Approximate values from a learned model for real and hypothetical materials (not simulated directly):

At the ML-r2SCAN+rVV10 with HSE06 band edges level, a ZrO₂ (001) [P4₂/nmc]/La₂O₂S (0001) [P3̄m1] stack shows a VBO (film relative to the substrate) of -1.6 eV.